Estimates, from a fitted model

Columns: ML-estimated average atomic volume [Å³]; ML-estimated T_m [kelvin]; ML-estimated highest phonon frequency [cm⁻¹]; ML-estimated Debye temperature [K]; ML-estimated formation enthalpy [eV/atom]
RbLiW0.8Mo0.2O4 is 17.5 1013 981 232 -2.3
Cs2MnTe2O6 is 19.7 1039 733 215 -1.6
KNi2 is 17.9 1049 272 265 0.13
Zr6Pd20P13 is 15.0 1473 388 274 -0.8
DyI3O9 is 15.2 908 810 246 -1.0
Lu2Cu2Si4O13 is 12.0 1835 1116 472 -2.9
CdC2S2Br2 is 24 521 1156 146 -0.16
NaSr2OsO6 is 13.2 1548 770 349 -2.2
W3InN is 14.2 1991 555 319 0.01
KMo6Se8 is 22 1415 319 198 -0.69
CaMg(VO4)F is 12.3 1569 907 514 -3.1
TlInI4 is 42 576 159 99.0 -0.64
PTe3 is 33 561 344 135 0.07
KV(PO4)F is 13.4 1364 1097 435 -2.7
MnNiScSbO6 is 11.0 1858 707 533 -2.3
Na3Rb3Al2F12 [Ia-3d, no. 230] is 14.3 1119 633 374 -3.5
Nd21Co8Sn7C12 is 21 1502 549 265 -0.56
PrW2S9 is 24 1111 524 214 -0.8
Ba6La2Ti4O17 is 15.8 1969 794 375 -3.4
K2Ca4Si4SO16 is 13.7 1647 1149 506 -3.1
Li2HgO2 is 12.7 1091 739 260 -1.5
La3Ni4C13 is 13.0 1635 1572 428 -0.12
CsGaOF3 is 16.9 901 794 253 -2.7
PrC6Si6 [P6/mmm] is 11.6 2469 906 782 -0.34